Within ML-r2SCAN with HSE06 band edges, a Mg substitutional on Sc in trigonal CuScS2 [#156] (under the most favorable growth conditions for the defect) (remark: further charges may be stable) is found to have a ΔEf(q = +1) with the Fermi energy at the VBM of 1.65 eV.

Na vacancy in NaTaAlF9 [P-1] (in the growth that favours it most) was studied in ML-r2SCAN with HSE06 band edges (remark: further charges may be stable), where its ΔEf(q = +1) with the Fermi energy at the VBM equals 1.55 eV.

Within ML-r2SCAN+rVV10 with HSE06 band edges, a La substitutional on Sr in monoclinic Sr6SeS5 [#12] (under the most favorable growth conditions for the defect) (remark: further charges may be stable) is found to have a ΔEf(q = +1) with the Fermi energy at the VBM of -2.68 eV.

Within ML-r2SCAN with HSE06 band edges, S on As's site in InAl7As8 [P21/m] (in the growth that favours it most) (remark: further charges may be stable) is found to have a ΔEf(q = +1) with the Fermi energy at the VBM of -0.33 eV.

As on Cd's site in MgCd4S5 [R3m] (in the growth that favours it most) was studied in ML-r2SCAN+rVV10 with HSE06 band edges (remark: further charges may be stable), where its ΔEf(q = +1) with the Fermi energy at the VBM equals -0.27 eV.

Within ML-r2SCAN with HSE06 band edges, Sb on Ge's site in Ba2Ge [Pnma] (in the growth that favours it most) (remark: further charges may be stable) is found to have a ΔEf(q = +1) with the Fermi energy at the VBM of -0.18 eV.

Within ML-r2SCAN with HSE06 band edges, the H interstitial in monoclinic CrTaO4 [#12] (under the most favorable growth conditions for the defect) (remark: further charges may be stable) is found to have a ΔEf(q = +1) with the Fermi energy at the VBM of -1.46 eV.

A C substitutional on Sb in cubic DyPtSb [#216] (under the most favorable growth conditions for the defect) was studied in ML-r2SCAN with HSE06 band edges (remark: further charges may be stable), where its ΔEf(q = +1) with the Fermi energy at the VBM equals 5.45 eV.

A Sb substitutional on Ge in orthorhombic Ag2BeGeS4 [#31] (under the most favorable growth conditions for the defect) was studied in ML-r2SCAN with HSE06 band edges (remark: further charges may be stable), where its ΔEf(q = +1) with the Fermi energy at the VBM equals 0.08 eV.

A S-on-Cl antisite in monoclinic InSb2S4Cl [#12] (under the most favorable growth conditions for the defect) was studied in ML-r2SCAN+rVV10 with HSE06 band edges (remark: further charges may be stable), where its ΔEf(q = +1) with the Fermi energy at the VBM equals 0.77 eV.

Within ML-r2SCAN with HSE06 band edges, the H interstitial in wurtz-stannite Li2CdSnS4 (under the most favorable growth conditions for the defect) (remark: further charges may be stable) is found to have a ΔEf(q = +1) with the Fermi energy at the VBM of -0.49 eV.

A Nb substitutional on Zr in tetragonal Zr3TiO8 [#121] (under the most favorable growth conditions for the defect) was studied in ML-r2SCAN with HSE06 band edges (remark: further charges may be stable), where its ΔEf(q = +1) with the Fermi energy at the VBM equals -2.87 eV.

A Tb substitutional on Ca in barytocalcite BaCa(CO3)2 (under the most favorable growth conditions for the defect) was studied in ML-r2SCAN with HSE06 band edges (remark: further charges may be stable), where its ΔEf(q = +1) with the Fermi energy at the VBM equals -2.88 eV.

Within ML-r2SCAN with HSE06 band edges, an As vacancy in monoclinic MgSiAsP [#9] (under the most favorable growth conditions for the defect) (remark: further charges may be stable) is found to have a ΔEf(q = +1) with the Fermi energy at the VBM of 1.95 eV.

A Cl substitutional on O in orthorhombic BaNiO2 [#63] (under the most favorable growth conditions for the defect) was studied in ML-r2SCAN with HSE06 band edges (remark: further charges may be stable), where its ΔEf(q = +1) with the Fermi energy at the VBM equals 1.38 eV.

Within ML-r2SCAN+rVV10 with HSE06 band edges, Br on S's site in LaPS4 [I41/acd] (in the growth that favours it most) (remark: further charges may be stable) is found to have a ΔEf(q = +1) with the Fermi energy at the VBM of -0.44 eV.

Within ML-r2SCAN with HSE06 band edges, a F substitutional on O in tetragonal Ba4Hf3O10 [#139] (under the most favorable growth conditions for the defect) (remark: further charges may be stable) is found to have a ΔEf(q = +1) with the Fermi energy at the VBM of -3.73 eV.

Within ML-r2SCAN with HSE06 band edges, interstitial Cu in BaLa2Sc2O7 [P42/mnm] (in the growth that favours it most) (remark: further charges may be stable) is found to have a ΔEf(q = +1) with the Fermi energy at the VBM of 0.00 eV.

Within ML-r2SCAN with HSE06 band edges, Nb on Zr's site in ZrO2 [P42/nmc] (in the growth that favours it most) (remark: further charges may be stable) is found to have a ΔEf(q = +1) with the Fermi energy at the VBM of -2.85 eV.

Si on Ga's site in LiZnGaAs2 [Fdd2] (in the growth that favours it most) was studied in ML-r2SCAN with HSE06 band edges (remark: further charges may be stable), where its ΔEf(q = +1) with the Fermi energy at the VBM equals -0.08 eV.

Within ML-r2SCAN with HSE06 band edges, a N substitutional on O in hexagonal SrHfTeO6 [#188] (under the most favorable growth conditions for the defect) (remark: further charges may be stable) is found to have a ΔEf(q = +1) with the Fermi energy at the VBM of 3.03 eV.

Within ML-r2SCAN with HSE06 band edges, the Sc self-interstitial in rhombohedral Rb2LiSc3S6 [#160] (under the most favorable growth conditions for the defect) (remark: further charges may be stable) is found to have a ΔEf(q = +1) with the Fermi energy at the VBM of 0.50 eV.

Within ML-r2SCAN with HSE06 band edges, Zr on Sb's site in NaNiSbS3 [P212121] (in the growth that favours it most) (remark: further charges may be stable) is found to have a ΔEf(q = +1) with the Fermi energy at the VBM of 0.90 eV.

The H interstitial in tetragonal CaC2 [#139] (under the most favorable growth conditions for the defect) was studied in ML-r2SCAN with HSE06 band edges (remark: further charges may be stable), where its ΔEf(q = +1) with the Fermi energy at the VBM equals -1.04 eV.